Estimated by a model fitted to DFT

BaPd(111) (Cmcm) deposited on InTe(111) (Fm-3m) by ML-estimated r2SCAN+rVV10 → work of separation 1.3 J/m²
Ag(001) on RuO2(110) (rutile structure) by ML-estimated r2SCAN+rVV10 (remark: this method has passed no lab check, and failed one on pairs that react) → work of separation 1.5 J/m²
P42/mnm IrO2(100) on P63/mmc GaS(0001) by ML-estimated r2SCAN+rVV10 (remark: this method failed a lab check: work of separation) → work of separation 0.4 J/m²
Zr₅Si₃(10-10) (P6₃/mcm) deposited on Zr₅Al₃C(10-10) (P6₃/mcm) by ML-estimated r2SCAN+rVV10 → work of separation 4.1 J/m²
ZnS(110) (F-43m) deposited on Li₂AgSb(110) (F-43m) by ML-estimated r2SCAN+rVV10 → work of separation 0.6 J/m²
Pd(110) (Fm-3m) deposited on CaCd₂As₂(0001) (P-3m1) by ML-estimated r2SCAN+rVV10 (remark: this method failed a lab check: work of separation) → work of separation 2.5 J/m²
CaTiO₃(100) (Pnma) deposited on LaGaO₃(100) (Pnma) by ML-estimated r2SCAN+rVV10 → work of separation 2.8 J/m²
Pnma BiF3(010) on C2/c SrAl4O7(001) by ML-estimated r2SCAN+rVV10 → work of separation 1.8 J/m²
Mo(100) (Im-3m) deposited on RbLaS₂(0001) (R-3m) by ML-estimated r2SCAN+rVV10 (remark: this method failed a lab check: work of separation) → work of separation 0.2 J/m²
Pnma Fe3C(110) on I4/mcm TlInSe2(100) by ML-estimated r2SCAN+rVV10 (remark: this method failed a lab check: work of separation) → work of separation 1.1 J/m²
La(111)/Mo₂N(101) interface by ML-estimated r2SCAN+rVV10 (remark: this method has passed no lab check, and failed one on pairs that react) → work of separation 3.5 J/m²
BaTiO₃(100) (P4mm) deposited on BaGeF₆(11-20) (R-3m) by ML-estimated r2SCAN+rVV10 → work of separation 0.6 J/m²
PtSn(10-10) (P6₃/mmc) deposited on TaC(100) (Fm-3m) by ML-estimated r2SCAN+rVV10 → work of separation 1.3 J/m²
Y(0001)/ScPO₄(100) interface by ML-estimated r2SCAN+rVV10 (remark: this method failed a lab check: a work of adhesion's change between two substrates) → work of separation 1.4 J/m²
I23 Bi12SiO20(100) on Fm-3m SnTe(100) by ML-estimated r2SCAN+rVV10 → work of separation 0.7 J/m²
CuZn(110)/PdSi(011) interface by ML-estimated r2SCAN+rVV10 (remark: this method has passed no lab check, and failed one on pairs that react) → work of separation 2.3 J/m²
NiAl(110)/C49-structured TiSi₂(111) interface by ML-estimated r2SCAN+rVV10 (remark: this method has passed no lab check, and failed one on pairs that react) → work of separation 2.5 J/m²
Fm-3m Ni(100) on P42/mnm CoGa3(001) by ML-estimated r2SCAN+rVV10 → work of separation 3.8 J/m²
PtSe₂(0001) (P-3m1) deposited on TeO₂(110) (P4₁2₁2) by ML-estimated r2SCAN+rVV10 (remark: this method failed a lab check: work of separation) → work of separation 0.2 J/m²
Zr(0001) (P6₃/mmc) deposited on Mg₂PN₃(100) (Cmc2₁) by ML-estimated r2SCAN+rVV10 (remark: this method failed a lab check: work of separation) → work of separation 2 J/m²
I4/mcm Fe2B(101) on R-3c Zr3O(11-23) by ML-estimated r2SCAN+rVV10 → work of separation 4.2 J/m²
Sr₂Sn(001) (Pnma) deposited on Bi₂TeO₆(110) (Cmce) by ML-estimated r2SCAN+rVV10 → work of separation 2.5 J/m²
PrScO₃(100) (Pnma) deposited on Mg₂NF(101) (I4₁/amd) by ML-estimated r2SCAN+rVV10 → work of separation 1.3 J/m²
Ce(111)/N-terminated Ti₃AlN(111) interface by ML-estimated r2SCAN+rVV10 (remark: this method has passed no lab check, and failed one on pairs that react) → work of separation 3 J/m²